{"compound": "1L h-BN in contact with NbSe2", "method": "ML-r²SCAN+rVV10", "work of separation without relaxation [J m⁻²]": 0.27}
{"compound": "1L MoTe2 in contact with Ni (100)", "method": "ML-r²SCAN+rVV10", "work of separation without relaxation [J m⁻²]": 1.54}
{"compound": "monolayer PtS2 on Zn(10-10)", "method": "ML-r²SCAN+rVV10", "work of separation without relaxation [J m⁻²]": 0.51}
{"compound": "monolayer GaTe on TiSe2", "method": "ML-r²SCAN+rVV10", "work of separation without relaxation [J m⁻²]": 0.25}
{"compound": "monolayer SnO on Sb(01-12)", "method": "ML-r²SCAN+rVV10", "work of separation without relaxation [J m⁻²]": 0.30}
{"compound": "1L TiS3 in contact with Sc (0001)", "method": "ML-r²SCAN+rVV10", "work of separation without relaxation [J m⁻²]": 6.59}
{"compound": "1L GaS in contact with Ca2N", "method": "ML-r²SCAN+rVV10", "work of separation without relaxation [J m⁻²]": 1.38}
{"compound": "1L Bi2Se3 in contact with Mo (110)", "method": "ML-r²SCAN+rVV10", "work of separation without relaxation [J m⁻²]": 4.78}
{"compound": "1L GeS in contact with Y (0001)", "method": "ML-r²SCAN+rVV10", "work of separation without relaxation [J m⁻²]": 4.75}
{"compound": "1L ZrNCl in contact with Pt3Sn (111)", "method": "ML-r²SCAN+rVV10", "work of separation without relaxation [J m⁻²]": 0.32}
{"compound": "monolayer MoSSe (S side down) on CoSi2(111)", "method": "ML-r²SCAN+rVV10", "work of separation without relaxation [J m⁻²]": 0.41}
{"compound": "1L ZrNCl in contact with MoSi2 (110)", "method": "ML-r²SCAN+rVV10", "work of separation without relaxation [J m⁻²]": 0.40}
{"compound": "monolayer ZrS3 on VTe2", "method": "ML-r²SCAN+rVV10", "work of separation without relaxation [J m⁻²]": 0.30}
{"compound": "1L PdSe2 in contact with Co (0001)", "method": "ML-r²SCAN+rVV10", "work of separation without relaxation [J m⁻²]": 2.96}
{"compound": "1L BiOI in contact with TiC (100)", "method": "ML-r²SCAN+rVV10", "work of separation without relaxation [J m⁻²]": 0.33}
{"compound": "1L InSe in contact with Rh (100)", "method": "ML-r²SCAN+rVV10", "work of separation without relaxation [J m⁻²]": 1.89}
{"compound": "1L WSi2N4 in contact with Ru (11-20)", "method": "ML-r²SCAN+rVV10", "work of separation without relaxation [J m⁻²]": 0.87}
{"compound": "1L MoS2 in contact with Ti3C2Cl2", "method": "ML-r²SCAN+rVV10", "work of separation without relaxation [J m⁻²]": 0.29}
{"compound": "1L PdSe2 in contact with As (0001)", "method": "ML-r²SCAN+rVV10", "work of separation without relaxation [J m⁻²]": 0.30}
{"compound": "1L GeS in contact with Al (111)", "method": "ML-r²SCAN+rVV10", "work of separation without relaxation [J m⁻²]": 0.58}
{"compound": "monolayer MoSe2 on NbC(100)", "method": "ML-r²SCAN+rVV10", "work of separation without relaxation [J m⁻²]": 0.67}
{"compound": "1L GeS in contact with Ir (110)", "method": "ML-r²SCAN+rVV10", "work of separation without relaxation [J m⁻²]": 4.23}
{"compound": "1L GeS in contact with In (101)", "method": "ML-r²SCAN+rVV10", "work of separation without relaxation [J m⁻²]": 0.49}
{"compound": "1L BiOI in contact with Sn (100)", "method": "ML-r²SCAN+rVV10", "work of separation without relaxation [J m⁻²]": 0.30}